ruthenium dioxide/4H-SiC(000-1) Schottky junction; ML-DFT (r2SCAN); interface energy per unit area: -3.48 J m-2
Ba3P2O8 (No. 5); ML-r²SCAN+U; formation enthalpy: -3.21 eV atom⁻¹
glassy yttrium silicon oxynitride (Y0.53Si0.47O1.464N0.181); ML-DFT (r2SCAN) (remark: a learned potential made the glass); energy of formation per atom: -3.19 eV atom⁻¹
glassy Al0.69Hf0.16Lu0.15O1.58; ML-r²SCAN with HSE06's shift (remark: a learned potential made the glass; this method failed a lab check); estimated Tauc band gap: 5.83 eV
ScTc6Pd6 (No. 191); ML-DFT (r2SCAN); Drude plasma energy ħΩ_p: 3.78 eV
Pt (Fm-3m), dilute Ag solute; ML-DFT (r2SCAN); ΔH_sol (elemental solute reference): 0.06 eV
Ba2SrPb6O15 (No. 5); ML-DFT (r2SCAN); incompressibility: 93 GPa
Cd5TeS4 (No. 36), carriers: holes; ML-HSE06 with spin-orbit coupling where it matters, averaged at 300 K; average hole effective mass (HSE06): 0.88 m_0
HgMg2S3 (No. 43), sulfur-on-mercury antisite defect; ML-DD-RSH-CAM (remark: further charges may be stable); ε(0/+1) − Ev: 1.35 eV
Ni3PdSe8 (No. 12); ML-r²SCAN+rVV10; formation enthalpy: -0.32 eV atom⁻¹
Sr2Cu2S3 (No. 12); ML-DFT (r2SCAN); conduction-band effective mass: 0.46 m_0
(0001)-oriented Sc2SnC surface (No. 166); ML-DFT (r2SCAN); electron work function: 4.63 eV
RbSbO(OH)4 (No. 2); ML-DFT (r2SCAN); formation enthalpy: -1.38 eV atom⁻¹
MoN2 (molybdenum dinitride) (No. 194); ML-DFT (r2SCAN); shear modulus of elasticity: 226 GPa
AgYSiS4 (No. 82); ML-DFT (r2SCAN); estimated electronic band gap: 2.55 eV
Cu(Ge) alloy at 500 K; ML-DFT (r2SCAN); grain-boundary segregation free energy ΔG_seg: -0.39 eV